These calculated values have been blurred a little, so none is exact

{"formula": "monoclinic HfO2", "sg": "P21/c", "case": "Ca on Hf's site next to Ta on Hf's site", "xc": "approximate HSE", "remark": "the host may rearrange around Ca_Hf–Ta_Hf(+1); the host may rearrange around Ca_Hf(0)", "E_bind (positive = bound) for (Ca(Hf)–Ta(Hf))^+ from Ca(Hf)^0 + Ta(Hf)^+ [eV]": -0.3}
{"formula": "monoclinic ZrO2", "case": "pair made of an O monovacancy and Sr replacing Zr", "xc": "approximate HSE", "E_bind (positive = bound) for (Sr(Zr)–V(O))^- from Sr(Zr)^2- + V(O)^+ [eV]": 1.29}
{"formula": "Si2N2O", "sg": "Cmc21", "case": "C on N's site next to N on O's site", "xc": "approximate HSE", "E_bind (positive = bound) for (C(N)–N(O))^2- from C(N)^- + N(O)^- [eV]": -0.42}
{"formula": "Si", "case": "pair made of a Bi substitutional and an Al substitutional", "xc": "approximate HSE", "E_bind (positive = bound) for n-type limit, EF = Ec [eV]": 0.51}